Values estimated by a neural network for real and hypothetical materials (not simulated directly).

crystal  symmetry  case  method  migration barrier [eV]
tetragonal EuHgTe₂  P4̄m2  Te hopping between interstitial positions, path: the easiest  ML-HSE06 on a learned potential's paths  0.20
Ba2K2SeSF2  P4mm  K migration by the vacancy mechanism, charge: 1, path: the easiest  ML-HSE06 on a learned potential's paths  0.50
triclinic TiV₁₄BiWO₃₂  P1̄  Vac_O migration, ion charge: -2, path: the easiest  ML-HSE06 on a learned potential's paths  0.77
Ce20Co3Ni3P2S39  R32  S migration by the interstitial mechanism, path: the easiest  ML-r2SCAN+rVV10 on a learned potential's paths  0.84